Values estimated by a neural network for real and hypothetical materials:

With ML-r²SCAN on a learned potential's paths, we obtain for indium vacancy hopping in InN₄Sc₃ (space group #194) (ion charge: 2, path: the easiest) a migration barrier of 1.60 eV.

With ML-r²SCAN+rVV10 with HSE06 band edges, we obtain for monoclinic Y₂S₃(10-1)/rhombohedral UO₂F₂(0001) a valence band offset ΔE_v (positive if lower in UO₂F₂) of 3.20 eV.

Calculations on a-SiO₂/a-HfO₂ (oxide layer: 75% Nd + 25% Nb) with ML-r2SCAN meta-GGA (remark: a learned potential made the glass; this method failed a lab check; the HfO2 is largely crystalline) yield a ΔV_th of -0.431 V.

Calculations on Sr3AsP (space group Pnma) (at 300 K) with ML-r2SCAN meta-GGA yield a monoisotopic lattice thermal conductivity of 1.31 W m⁻¹ K⁻¹.